Surrogate-model predictions

estimated r2SCAN+rVV10 predicts that BaAg2(011) [Imma] on WSe2(0001) [P63/mmc] (remark: this method failed a lab check: work of separation) has an ideal work of separation of 0.7 J m-2. estimated r2SCAN+rVV10 predicts that Zr2Ni(110) [I4/mcm] on Ag(100) [Fm-3m] has an ideal work of separation of 2.7 J m-2. estimated r2SCAN+rVV10 predicts that InAs(111)A [F-43m] on Sb2TeSe2(0001) [R3m] has an ideal work of separation of 0.3 J m-2. estimated r2SCAN+rVV10 predicts that Ir2Si(100) [Pnma] on HoHg(110) [Pm-3m] has an ideal work of separation of 3.7 J m-2. estimated r2SCAN+rVV10 predicts that Pm-3m FeCo(110) on F-43m InAs(110) (remark: this method failed a lab check: work of separation) has an ideal work of separation of 2.1 J m-2. estimated r2SCAN+rVV10 predicts that Ba2ZnN2(101) [I4/mmm] on Ga2AsP(100) [P-4m2] [zincblende (110)] has an ideal work of separation of 0.5 J m-2. estimated r2SCAN+rVV10 predicts that BiO2(100) [C2/c] on SnO(001) [P4/nmm] has an ideal work of separation of 0.3 J m-2. estimated r2SCAN+rVV10 predicts that Pd7Se4(010) [P21212] on CdSe(10-10) [P63mc] (remark: this method failed a lab check: work of separation) has an ideal work of separation of 1 J m-2.